Machine-learning estimates, not calculations

[ML-HSE06] monoclinic HfO2, vacancy of Hf next to interstitial N (remark: shallow levels aren't counted): -5/-7 ionization level above the VBM = 4.33 eV
[ML-estimated HSE06] SiGe, ordered as zinc blende (the real alloy is random), Mg_Ge-P_Ge pair (remark: shallow levels aren't counted): E(+1/-1) − E_VBM = 0.03 eV
[estimated HSE06] α-SnO (space group P4/nmm), yttrium substituting for tin beside copper at a tin site (remark: shallow levels aren't counted): +1/0 level relative to the VBM = 0.03 eV
[ML-HSE06] HfZrO4 (space group Pc), Lu on Hf's site next to Ti on Hf's site, an ordered alloy (remark: shallow levels aren't counted): transition level above valence band (-2/-3) = 5.25 eV